{"compound": "junction between KTa0.25Nb0.75O3 and SrTiO3, coherently strained to (001)-oriented LaGaO3", "method": "an ML model of a dielectric-dependent hybrid with spin–orbit coupling", "remark": "this method failed a lab check", "barrier height for holes going from KTa0.25Nb0.75O3 to SrTiO3 [eV]": -0.30}
{"compound": "junction between KTa0.25Nb0.75O3 and AgTa0.5Sb0.5O3, coherently strained to (001)-oriented Ba0.5Pb0.5Hf0.5Ti0.5O3", "method": "an ML model of a dielectric-dependent hybrid with spin–orbit coupling", "remark": "this method failed a lab check", "barrier height for holes going from KTa0.25Nb0.75O3 to AgTa0.5Sb0.5O3 [eV]": -0.06}
{"compound": "junction between β-Ga2O3 and β-Al0.25In0.5Ga1.25O3, coherently strained to (−201)-oriented β-Al0.25Ga1.75O3", "method": "an ML model of a dielectric-dependent hybrid with spin–orbit coupling", "remark": "this method failed a lab check", "barrier height for holes going from β-Ga2O3 to β-Al0.25In0.5Ga1.25O3 [eV]": -0.39}
{"compound": "junction between PbZrO3 and CaSnO3, coherently strained to (001)-oriented KTaO3", "method": "an ML model of a dielectric-dependent hybrid with spin–orbit coupling", "remark": "this method failed a lab check", "barrier height for holes going from PbZrO3 to CaSnO3 [eV]": 1.55}
{"compound": "junction between β-Al0.75In0.25GaO3 and β-Al0.25In0.5Ga1.25O3, coherently strained to (001)-oriented β-Al0.5Ga1.5O3", "method": "an ML model of a dielectric-dependent hybrid with spin–orbit coupling", "remark": "this method failed a lab check", "barrier height for holes going from β-Al0.75In0.25GaO3 to β-Al0.25In0.5Ga1.25O3 [eV]": -0.25}
{"compound": "SrSnO3/LaScO3 on LaAl0.75Sc0.25O3(001)", "method": "an ML model of a dielectric-dependent hybrid with spin–orbit coupling", "remark": "this method failed a lab check", "barrier height for holes going from SrSnO3 to LaScO3 [eV]": -0.86}
{"compound": "junction between BiGaO3 and LaGaO3, coherently strained to (001)-oriented NaTa0.5Sb0.5O3", "method": "an ML model of a dielectric-dependent hybrid with spin–orbit coupling", "remark": "this method failed a lab check", "barrier height for holes going from BiGaO3 to LaGaO3 [eV]": 1.12}
{"compound": "junction between NaSbO3 and Ba0.5Sr0.5TiO3, coherently strained to (001)-oriented NdScO3", "method": "an ML model of a dielectric-dependent hybrid with spin–orbit coupling", "remark": "this method failed a lab check", "barrier height for holes going from NaSbO3 to Ba0.5Sr0.5TiO3 [eV]": -0.85}
{"compound": "junction between β-Al0.5In0.25Ga1.25O3 and β-AlGaO3, coherently strained to (001)-oriented β-Al0.75Ga1.25O3", "method": "an ML model of a dielectric-dependent hybrid with spin–orbit coupling", "remark": "this method failed a lab check", "barrier height for holes going from β-Al0.5In0.25Ga1.25O3 to β-AlGaO3 [eV]": 0.23}
{"compound": "β-Al0.25In0.5Ga1.25O3/β-Al1.25In0.25Ga0.5O3 on β-Ga2O3(010)", "method": "an ML model of a dielectric-dependent hybrid with spin–orbit coupling", "remark": "this method failed a lab check", "barrier height for holes going from β-Al0.25In0.5Ga1.25O3 to β-Al1.25In0.25Ga0.5O3 [eV]": 0.28}
{"compound": "junction between NaNbO3 and Ba0.5Sr0.5TiO3, coherently strained to (001)-oriented BiAl0.75Lu0.25O3", "method": "an ML model of a dielectric-dependent hybrid with spin–orbit coupling", "remark": "this method failed a lab check", "barrier height for holes going from NaNbO3 to Ba0.5Sr0.5TiO3 [eV]": -0.46}
{"compound": "β-Al1.5In0.5O3/β-AlIn0.25Ga0.75O3 on β-Ga2O3(010)", "method": "an ML model of a dielectric-dependent hybrid with spin–orbit coupling", "remark": "this method failed a lab check", "barrier height for holes going from β-Al1.5In0.5O3 to β-AlIn0.25Ga0.75O3 [eV]": -0.16}